Surrogate-model predictions for known or invented materials (not first-principles results)

Within ML-DFT-r2SCAN, CeSb [Pnma] is found to have an interband imaginary permittivity ε″ at 1.25 eV of 10.7.

Within ML-DFT-r2SCAN, Cu6Zn5Y [#65] is found to have a volume per atom of 13.9 Å^3/atom.

Mg3Rh4Sn [#47] was studied in ML-DFT-r2SCAN, where its bandwidth of hyperbolic dispersion equals 0.000 eV.

Y8Sn3PTe4 [#166] was studied in ML-r2SCAN+rVV10, where its interband imaginary permittivity ε″ at 2 eV equals 10.2.